* a-Sn–La–O (25.5 at.% Sn, 9.4 at.% La and 65.1 at.% O): ML-r2SCAN with HSE06's shift (remark: a learned potential made the glass; this method failed a lab check) predicted Tauc band gap 3.01 eV
* a-Al–Ge–Ti–O (18.6 at.% Al, 9.1 at.% Ge, 8.7 at.% Ti and 63.6 at.% O): ML-r2SCAN with HSE06's shift (remark: a learned potential made the glass; this method failed a lab check) predicted Tauc band gap 4.44 eV
* a-Ti–Zr–Ba–O (21.1 at.% Ti, 7.5 at.% Zr, 7.1 at.% Ba and 64.3 at.% O): ML-r2SCAN with HSE06's shift (remark: a learned potential made the glass; this method failed a lab check) predicted Tauc band gap 4.36 eV
* amorphous Si89Zr11 oxynitride with 29% N: ML-r2SCAN with HSE06's shift (remark: a learned potential made the glass; this method failed a lab check) predicted Tauc band gap 4.27 eV
* a-Al–Si–Y–O–N (16.2 at.% Al, 15.7 at.% Si, 9.5 at.% Y, 35.7 at.% O and 22.8 at.% N): ML-r2SCAN with HSE06's shift (remark: a learned potential made the glass; this method failed a lab check) predicted Tauc band gap 4.70 eV
* a-Zr–La–Mg–O (16.8 at.% Zr, 13.7 at.% La, 7.6 at.% Mg and 61.8 at.% O): ML-r2SCAN with HSE06's shift (remark: a learned potential made the glass; this method failed a lab check) predicted Tauc band gap 5.26 eV
* a-Ta–Ba–Ti–La–O (15.4 at.% Ta, 14 at.% Ba, 4.3 at.% Ti, 2.1 at.% La and 64.2 at.% O): ML-r2SCAN with HSE06's shift (remark: a learned potential made the glass; this method failed a lab check) predicted Tauc band gap 4.91 eV
* amorphous Si80Ir20 oxynitride with 18% N: ML-r2SCAN with HSE06's shift (remark: a learned potential made the glass; this method failed a lab check) predicted Tauc band gap 4.32 eV
* a-MgSiAs (atomic ratio Mg:Si:As = 41:17:42): ML-r2SCAN with HSE06's shift (remark: a learned potential made the glass; this method failed a lab check) predicted Tauc band gap 2.02 eV
* a-SiTeSe (atomic ratio Si:Te:Se = 12:12:76): ML-r2SCAN with HSE06's shift (remark: a learned potential made the glass; this method failed a lab check) predicted Tauc band gap 1.28 eV
* a-Zr–Y–O–N (32.7 at.% Zr, 3.6 at.% Y, 49 at.% O and 14.6 at.% N): ML-r2SCAN with HSE06's shift (remark: a learned potential made the glass; this method failed a lab check) predicted Tauc band gap 3.54 eV
* amorphous Pb67Sr15Lu13Mo5 oxide: ML-r2SCAN with HSE06's shift (remark: a learned potential made the glass; this method failed a lab check) predicted Tauc band gap 2.68 eV